Rough figures, taken from calculations and perturbed at random

- ordered Hf0.5Zr0.5O2 [Pc], Si_Hf–V_O, ordered alloy phase: approximate HSE06 (remark: some electrons of Si_Hf(-2) may be the host's own) binding energy (positive if they attract) (Fermi level at the conduction band's bottom) 0.2 eV